Properties predicted by machine learning for possibly hypothetical materials (not first-principles results):

ML-r²SCAN+U shifted to the HSE06 gap run on MgTiGa2O6 in P-1, triclinic finished: constringence = 33
ML-r²SCAN+U run on BeVO3 in P4_32_12, tetragonal finished: saturation magnetic polarisation J_s = 0.26 T
ML-r²SCAN with HSE06's shift run on melt-quenched amorphous Si–B–C–N (68 at.% Si, 9 at.% B, 12 at.% C and 11 at.% N, 2.637 g/cm3) (remark: a learned potential made the glass; this method failed a lab check) finished: index of refraction at 633 nm = 3.7
ML-r²SCAN run on Ta4NiPt in P4/mcc, tetragonal finished: stiffness coefficient c11 = 367 GPa